Actually the ML-estimated coefficient of linear thermal expansion of Mo2TiInC2 is 7.1 10⁻⁶/K.
Worth remembering: Tb4CeGeO10 has an ML-estimated linear thermal expansion coefficient of 6.9 10⁻⁶/K.